Surrogate-model predictions

Formula & Space group & System & Functional & Result \\
\hline
zinc-blende ZnSe & - & interstitial Ru atoms in charge state +2 & surrogate r2SCAN & migration enthalpy 0.92 eV \\
rutile TiO2 & - & mobile interstitial Ga with charge +1 & ML-predicted HSE06 & hopping barrier for long-range diffusion 0.81 eV \\
MoS2 & - & Ru_i(+1), bulk 2H & estimated HSE06 & energy barrier for diffusion (excluding formation) 1.19 eV \\
zinc-blende GaSb & - & Pt_i in the +1 charge state & surrogate HSE06 & activation energy for migration 0.5 eV \\
rock-salt MgO & - & +2 state of interstitially diffusing Pt & surrogate r2SCAN & migration enthalpy 1.26 eV \\
C & Fd-3m & Cl_C bound to a nearest-neighbour C vacancy with charge +1, diamond-cubic & ML-estimated r2SCAN & energy barrier for diffusion (excluding formation) 6.6 eV \\
zinc-blende BAs & - & Cd_B-V_B pair in charge state +2 & ML-predicted HSE06 & diffusion barrier 3.62 eV \\
HfO2 & Pca21 & Ag interstitial with charge -1, polar orthorhombic & surrogate HSE06 & hopping barrier for long-range diffusion 1.25 eV \\
SiO2 & P3221 & P migration by the vacancy mechanism, α-quartz, on O's site, paired with a vacancy of O, charge +3 & ML-estimated HSE06 & energy barrier for diffusion (excluding formation) 3.51 eV \\
zinc-blende GaAs & - & vacancy-assisted O on As sites (with V_As) carrying total charge 0 & surrogate HSE06 & migration barrier 2.71 eV \\
Si2N2O & Cmc21 & 0 state of N-site C with an adjacent N vacancy, orthorhombic & estimated r2SCAN & migration energy 4.6 eV \\
CdTe & F-43m & vacancy-mediated Sn_Cd (V_Cd partner) with charge -2, zinc-blende & surrogate HSE06 & energy barrier for diffusion (excluding formation) 1.65 eV \\
TaC & Fm-3m & Cu migration by the vacancy mechanism, rock-salt, on C's site, paired with a vacancy of C & ML-estimated r2SCAN & long-range migration barrier 3.99 eV \\
SiC & P63mc & Zn migration by the vacancy mechanism, 4H, on Si's site, paired with a vacancy of Si, charge -2 & ML-r2SCAN & hopping barrier for long-range diffusion 3.54 eV \\
SnO & P4/nmm & +2 state of S on the O site paired with a O vacancy, tetragonal & ML-estimated r2SCAN & migration enthalpy 1.49 eV \\
crystalline InGaZnO4, with Ga and Zn ordered in rows & - & Si(i)(+2) & surrogate HSE06 & migration enthalpy 1.4 eV \\
Ta & - & Lu_Ta with a neighbouring V_Ta, bcc & ML-predicted r2SCAN & activation energy for migration 1.02 eV \\
ZnS & - & N on the S site paired with a S vacancy in charge state +1, zinc-blende & ML-r2SCAN & migration barrier 1.98 eV \\
β-Ga2O3 & - & interstitial Si atoms carrying total charge +2 & ML-estimated HSE06 & kinetic barrier to long-range diffusion 1.04 eV \\
rock-salt TiC & - & substitutional K on the Ti sublattice diffusing with a Ti vacancy & ML-r2SCAN & diffusion barrier 4.72 eV \\
ZnO & - & Mn(i) [+4], wurtzite & ML-estimated r2SCAN & migration enthalpy 1.36 eV \\
wurtzite AlN & P63mc, hexagonal & interstitial vanadium diffusion, triply positive & ML-estimated r²SCAN & migration barrier 2.1 eV \\
Al2O3 & - & +1 state of interstitial Cr, corundum & surrogate HSE06 & long-range migration barrier 2.97 eV \\
GaN & - & diffusing As interstitials [+1], wurtzite & estimated HSE06 & migration barrier 0.98 eV \\
YOF & - & +1 state of the interstitial B atom, rhombohedral & ML-estimated HSE06 & migration barrier 1.06 eV \\
Sc2O3 & Ia-3 & Sb migration by the interstitial mechanism, bixbyite, charge +3 & ML-predicted r2SCAN & diffusion barrier 1.77 eV \\
CaF2 & Fm-3m & substitutional Hf on the Ca sublattice diffusing with a Ca vacancy carrying total charge 0, fluorite-type & ML-HSE06 & diffusion barrier 2.84 eV \\
zinc-blende GaP & - & -5 state of vacancy-assisted Na on Ga sites (with V_Ga) & surrogate r2SCAN & kinetic barrier to long-range diffusion 2.15 eV \\
zinc-blende ZnTe & - & Fe_int in the +3 charge state & surrogate r2SCAN & migration barrier 0.67 eV \\
AlAs & F-43m & He interstitial in charge state 0, zinc-blende & ML-predicted r2SCAN & migration enthalpy 0.86 eV \\
zircon, ZrSiO4 & - & Pt in interstitial configuration with charge +4 & estimated HSE06 & kinetic barrier to long-range diffusion 1.4 eV \\
Si & Fd-3m & migration of interstitial Cr, diamond-cubic, charge +1 & ML-predicted HSE06 & migration energy 0.75 eV \\